These calculated values have been blurred a little, so none is exact.

When Zn in place of Ge or Si at the interface of Ge on Si0.25Ge0.75(001) (0.79×10¹⁴ per cm²) (remark: the alloy is an ordered stand-in) is treated with approximate DFT-r2SCAN, the ΔE_seg (bulk Ge → interface) is 0.04 eV.
The E(solute at interface) − E(solute in bulk In0.25Ga0.75N) obtained with approximate DFT-r2SCAN for Sn substituting for Ga or In at the In0.25Ga0.75N/GaN(0001) interface (at a coverage of 0.95 × 10¹⁴ atoms cm⁻²) is -0.10 eV.
Approximate DFT-HSE06 | Br as an interstitial at the interface of GaAs on Ge(110) (1.46×10¹⁴ per cm²) (remark: another sort of site lies lower) | ΔE_seg (bulk Ge → interface) | about -0.38 eV
The ΔE_seg (bulk Ge → interface) obtained with approximate DFT-HSE06 for interstitial Cu at the Si0.5Ge0.5/Ge(001) interface (at a coverage of 1.55 × 10¹⁴ atoms cm⁻²) (remark: another sort of site lies lower; the alloy is an ordered stand-in) is about -0.15 eV.
When an interfacial Pb_Ge or Pb_Si defect in the Si0.5Ge0.5/Si(111) heterostructure (at a coverage of 0.65 × 10¹⁴ atoms cm⁻²) (remark: the alloy is an ordered stand-in) is treated with approximate DFT-r2SCAN, the E(solute at interface) − E(solute in bulk Si0.5Ge0.5) is about -0.12 eV.
Note on C substituting for Ge at the interface between GaAs and the Ge(110) substrate (at a coverage of 0.73 × 10¹⁴ atoms cm⁻²): ΔE_seg (bulk Ge → interface) with approximate DFT-r2SCAN is about -0.2 eV.
Evaluating the ΔE_seg (bulk Si → interface) for O in an interfacial interstitial site of the Ge-on-Si(001) heterostructure (at a coverage of 1.69 × 10¹⁴ atoms cm⁻²) (remark: a nearly equal site gives another shift) with approximate DFT-HSE06 gives -0.08 eV.
Method: approximate DFT-HSE06; property: ΔE_seg (bulk Si → interface); structure: Cl as an interstitial at the interface of Si0.5Ge0.5 on Si(111) (1.95×10¹⁴ per cm²) (remark: the alloy is an ordered stand-in); value: -0.2 eV.
If approximate DFT-HSE06 is used for Sb in place of Ge or Si at the interface of Si0.75Ge0.25 on Si(110) (1.19×10¹⁴ per cm²) (remark: the alloy is an ordered stand-in), the resulting E(solute at interface) − E(solute in bulk Si0.75Ge0.25) is -0.02 eV.
Turning to interstitial H at the GaP/Si(001) interface (at a coverage of 1.69 × 10¹⁴ atoms cm⁻²), the approximate DFT-r2SCAN E(solute at interface) − E(solute in bulk GaP) amounts to -0.50 eV.
[approximate DFT-HSE06] The E(solute at interface) − E(solute in bulk GaSb) for substitutional C on the Sb site at the InAs/GaSb(001) interface (at a coverage of 1.33 × 10¹⁴ atoms cm⁻²) is -0.11 eV.
We report the approximate DFT-HSE06 ΔE_seg (bulk Si → interface) for Ga in place of Ge or Si at the interface of Si0.5Ge0.5 on Si(111) (1.95×10¹⁴ per cm²) (remark: the alloy is an ordered stand-in) as -0.30 eV.
System: substitutional As on Ge or Si sites at the Si0.5Ge0.5/Ge(001) interface (at a coverage of 1.55 × 10¹⁴ atoms cm⁻²) (remark: the alloy is an ordered stand-in); functional: approximate DFT-r2SCAN; E(solute at interface) − E(solute in bulk Si0.5Ge0.5): about 0.07 eV.
Within the approximate DFT-r2SCAN approximation, the E(solute at interface) − E(solute in bulk AlAs) for substitutional C on the As site at the AlAs/GaAs(001) interface (at a coverage of 1.56 × 10¹⁴ atoms cm⁻²) takes the value -0.1 eV.
The value we adopt for the approximate DFT-r2SCAN E(solute at interface) − E(solute in bulk GaAs) of substitutional O on the As site at the Al0.5Ga0.5As/GaAs(001) interface (at a coverage of 0.78 × 10¹⁴ atoms cm⁻²) is about -1.04 eV.
